Machine-learning estimates, not calculations

Q: What does ML-estimated HSE06 give for the 1NN complex of the Hf_La substitutional defect with one Sb atom in place of a host La atom in rhombohedral perovskite LaAlO3 (remark: shallow levels aren't counted)?
A: The CBM-referenced depth of ε(-1/-2) is 0.34 eV.